Approximate values from a learned model for real and hypothetical materials (not first-principles results)

formula; symmetry; method; largest longitudinal piezoelectric charge coefficient [pC/N]
Ca3As4; Fdd2; ML-r²SCAN+rVV10 and r²SCAN; 3.4
disodium trisulfide (Na2S3); Cmc2_1, #36; ML-r²SCAN+rVV10 and r²SCAN; 6.0
PtCaO3; R3c, #161; ML-DFT-r2SCAN; 8.6
AlHg2AgS4; I-42m, #121; ML-DFT-r2SCAN; 15.8